Surrogate-model predictions

crystal; space group; case; functional; binding energy of the complex (> 0 is attractive) for Fermi level at the valence band maximum [eV]
wurtzite GaN; P6₃mc; C substitutional on N next to a Se substitutional on N (C(N)–Se(N)); ML-predicted DFT-HSE06; -0.06